Neural-network predictions (not simulated directly).

Calculations on La4Mg2Sb6O17 [P4/nbm] with ML-r2SCAN+D4 yield a static k value of 14.7.
With ML-r2SCAN and r2SCAN+rVV10, we obtain for Zn(HCO3)2·4H2O [C2/c, #15] a static k value of 5.15.
With ML-r²SCAN, we obtain for Sc2Si4O11 [C2/c, #15] a static k value of 8.9.
With ML-r2SCAN+U, with HSE06's ε∞, we obtain for Ce2GaCrO6 [R3, #146] a static k value of 23.8.
With ML-HSEsol, we obtain for Cd2ZnTe3 [Cc] a static k value of 9.9.
Calculations on MgCdFeCuO4 [P-1] with ML-PBEsol+U yield a static k value of 12.8.
Calculations on In2RuWO8 [Cmmm] with ML-r2SCAN and HSE06 yield a static k value of 26.4.
With ML-r2SCAN+U, with HSE06's ε∞, we obtain for FeCrO2(OH)2 [Pm] a static k value of 11.3.
With ML-HSEsol, we obtain for C16H13NO4 [P-1, #2] a static k value of 4.07.
Calculations on Hg2Be2ZnTe5 [I-4m2, #119] with ML-r2SCAN and r2SCAN+rVV10 yield a static k value of 13.0.
Calculations on calcium bismuth tantalate (CaBi2Ta2O9) [Cmc2_1, #36] with ML-r²SCAN yield a static k value of 61.4.
With ML-r2SCAN+U and HSE06, we obtain for LiV3S8 [C2/c, #15] a static k value of 20.2.
Calculations on Y2SrSe4 [Fd-3m, #227] with ML-r2SCAN+rVV10 and PBEsol+U yield a static k value of 11.7.
With ML-r²SCAN, we obtain for LaAlAs2 [Cmc2_1, #36] a static k value of 22.4.
With ML-r2SCAN and HSE06, we obtain for La2MgO2Se2 [Immm] a static k value of 19.8.
Calculations on Fe2PtO5 [C2/c, #15] with ML-r2SCAN+U and HSE06 yield a static k value of 17.0.